These calculated values have been blurred a little, so none is exact

[approximate HSE06] monoclinic HfO2, one Zr atom in place of a host Hf atom and the O vacancy side by side: E(+1/0) − E_VBM = 4.21 eV
[approximate HSE06] 4H-SiC in P63mc, 1NN complex of an interstitial O atom with O at a site normally held by C: (+2/0) level measured from the valence band maximum = 0.36 eV
[approximate HSE06] α-quartz SiO2, interstitial O: charge transition level (-1/-2) below the conduction band minimum = 3.3 eV
[approximate HSE06] wurtzite AlN in P63mc, Mg atom occupying an Al site paired with a V_Al vacancy (remark: Mg_Al–v_Al can rearrange into a lower defect; v_Al can rearrange into a lower defect): fixed-charge binding energy for Mg_Al(-1) + v_Al(-1) → Mg_Al–v_Al(-2) = -0.33 eV
[approximate HSE06] Hf0.5Zr0.5O2 in hafnia's polar orthorhombic form, with Hf and Zr in alternate (001) planes, Mg on the Hf sublattice directly beside the Y-on-Zr substitution (remark: the host may rearrange around Mg_Hf–Y_Zr(0); the host may rearrange around Mg_Hf(+1); a lower state of Mg_Hf(+1) may be missing): binding energy for Mg_Hf(+1) + Y_Zr(-1) → Mg_Hf–Y_Zr(0) = 0.46 eV
[approximate HSE06] ZrSiO4 in I41/amd, vacancy of O next to a vacancy of Zr (remark: v_Zr(-4) may not be converged): binding energy of the -2 complex = 3.36 eV
[approximate HSE06] silicon, single Se atom replacing Si paired with B substituting for Si at nearest-neighbour distance (remark: at or just beyond a band edge in HSE06): 0/-1 level, VBM-referenced = 1.12 eV
[approximate HSE06] monoclinic Ga2O3, substitutional In on the Ga sublattice next to a Ga interstitial: pair binding energy (In_Ga(0) + Ga_i(+1) → In_Ga–Ga_i(+1)) = 0.13 eV